Approximate values: calculated results with some random noise added.

As for iridium containing dissolved phosphorus at 800 kelvin, the grain boundary segregation free energy with approximate r2SCAN meta-GGA comes out at about -2.11 eV.
For Si migration by the vacancy mechanism in Ru (P63/mmc, hcp, on Ru's site, paired with a vacancy of Ru), the energy of vacancy formation expected from approximate r2SCAN meta-GGA is about 2.77 eV.
According to approximate r2SCAN meta-GGA, the lowest energy found at a separation of 4.75 Å relative to the nearest-neighbor pair (charge state -1) for F on O's site next to Sr on Hf's site in HfO2 (Pca21) equals 0.40 eV.
For Ga on Mg's site next to Ti on Mg's site in MgO (Fm-3m), the metastable (0/−) thermodynamic transition level below the conduction band edge expected from approximate HSE06 hybrid DFT is 1.29 eV.
